Estimates, from a fitted model

The ML-estimated fusion temperature of Y2Pd3Si5 is 1400 K at ambient temperature.
The ML-estimated fusion temperature of CuSi is 1200 K at ambient temperature.
The ML-estimated fusion temperature of Yb4Mg2Tl3SbSe12 is 1400 K at ambient temperature.
The ML-estimated fusion temperature of ErInBi4O9 is 1400 K at ambient temperature.
The ML-estimated fusion temperature of Co6O5Cl2 is 1400 K at ambient temperature.
The ML-estimated fusion temperature of HoSi2W2 is 2400 K at ambient temperature.
The ML-estimated fusion temperature of GdO is 2300 K at ambient temperature.
The ML-estimated fusion temperature of Zr2Rb2O5 is 1800 K at ambient temperature.
The ML-estimated fusion temperature of KHg13 is 490 K at ambient temperature.
The ML-estimated fusion temperature of Na2CoF4 is 1100 K at ambient temperature.